{"compound": "amorphous Si65Ta22Al13 oxide", "method": "ML-HSE06", "remark": "a learned potential made the glass", "estimated band gap including tail states [eV]": 5.03}
{"compound": "Si0.38Y0.34Ta0.28OxNy glass (N/(N+O) = 0.39)", "method": "ML-r2SCAN", "remark": "a learned potential made the glass", "estimated band gap including tail states [eV]": 2.86}
{"compound": "As31Sb25Se44 glass", "method": "ML-HSE06", "remark": "a learned potential made the glass", "estimated energy gap excluding band tails [eV]": 1.77}
{"compound": "As6Ge20Sb24Te50 glass", "method": "ML-HSE06", "remark": "a learned potential made the glass", "estimated energy gap excluding band tails [eV]": 1.21}
{"compound": "amorphous Al70La22Si8 oxide", "method": "ML-HSE06", "remark": "a learned potential made the glass", "estimated band gap including tail states [eV]": 5.36}
{"compound": "Ge28Sb15Te57 glass", "method": "ML-r2SCAN+D3", "remark": "a learned potential made the glass", "estimated energy gap excluding band tails [eV]": 0.94}
{"compound": "amorphous Al50Sb50 oxynitride with 11% N", "method": "ML-HSE06", "remark": "a learned potential made the glass", "estimated band gap including tail states [eV]": 3.38}
{"compound": "amorphous Si62Al25Y13 oxide", "method": "ML-r2SCAN", "remark": "a learned potential made the glass", "estimated band gap including tail states [eV]": 4.69}
{"compound": "Ge32S29Sb2Se37 glass", "method": "ML-r2SCAN+D3", "remark": "a learned potential made the glass", "estimated energy gap excluding band tails [eV]": 1.88}
{"compound": "Se73Si27 glass", "method": "ML-HSE06", "remark": "a learned potential made the glass", "estimated energy gap excluding band tails [eV]": 2.83}
{"compound": "SiYLaOx glass (Si:Y:La = 78:14:8)", "method": "ML-HSE06", "remark": "a learned potential made the glass", "estimated band gap including tail states [eV]": 5.90}
{"compound": "Si0.74Mg0.26OxNy glass (N/(N+O) = 0.37)", "method": "ML-HSE06", "remark": "a learned potential made the glass", "estimated band gap including tail states [eV]": 4.35}